Formula	Space group	Method	Phonon-limited resistivity at 300 K [μΩ cm]
Au2Sb	Fd-3m, #227	ML-PBEsol + spin-orbit coupling	55
Cu2MgZn	P42/mnm	ML-r2SCAN meta-GGA	5.9
Na3Ti4Nb8O10	Imm2, #44	ML-r2SCAN meta-GGA	61
Hf5LaC4	C2/m, #12	ML-r2SCAN meta-GGA	76
Sc12Mn4Zn3Ga19	Pmm2, #25	ML-r2SCAN meta-GGA	78
V7Ni	Im-3m, #229	ML-r2SCAN meta-GGA	25.6
Fe4Ag	I4/m, #87	ML-DFT (PBEsol)	6.5
Li4Pd3Ga	R3m	ML-r2SCAN meta-GGA	9.6
Zr3Ta2N6	P-3m1, #164	ML-PBEsol + spin-orbit coupling	58
Ta2VC2	C2/m, #12	ML-r2SCAN meta-GGA	23.3
Sc4ZrP5	Immm, #71	ML-r2SCAN meta-GGA	17.5
WFe12	Im-3, #204	ML-r2SCAN meta-GGA	35.4
PdSiTe4	C2/m, #12	ML-r2SCAN meta-GGA	47
CuMnGe	P222, #16	ML-DFT (PBEsol)	63
Sc3In4Si4	Immm, #71	ML-r2SCAN meta-GGA	43.3
CaIrSb2	Cmcm	ML-r2SCAN meta-GGA	41.9
GaZr6N4	Cmcm, #63	ML-r2SCAN meta-GGA	63
LuZnSn	P63/mmc, #194	ML-r2SCAN meta-GGA	24.9
Ca3Bi6SbPtAu3	P-43m, #215	ML-r2SCAN meta-GGA	67
Mo3Te5	P-1, #2	ML-r2SCAN meta-GGA	216
Ti5TaAl2	Pbam, #55	ML-r2SCAN meta-GGA	87
Pr2Sm3Sn4	P4bm, #100	ML-PBEsol + spin-orbit coupling	110
Fe3Al2Si4	Cmcm	ML-r2SCAN meta-GGA	17.9
LaPdGe2	Cmcm	ML-PBEsol + spin-orbit coupling	30.0